Estimates for ideal, clean interfaces

At the ML-predicted r²SCAN+rVV10 level, an orthorhombic Ru5Si3(010)/cubic PbS(111) stack (remark: this method failed a lab check: work of separation) shows an ideal work of separation (W_sep) of 1.44 J m⁻². At the ML-predicted r²SCAN+rVV10 level, a tetragonal RbAgO(110)/tetragonal SnF4(001) stack shows an ideal work of separation (W_sep) of 0.46 J m⁻². According to ML-predicted r²SCAN+rVV10, Pm-3m CoAl(100) on I41/a BaWO4(001) (remark: this method failed a lab check: work of separation) has an ideal work of separation (W_sep) of 1.62 J m⁻². At the ML-predicted r²SCAN+rVV10 level, P6/mmm YSi2(11-20) on Immm V3B4(112) shows an ideal work of separation (W_sep) of 2.72 J m⁻².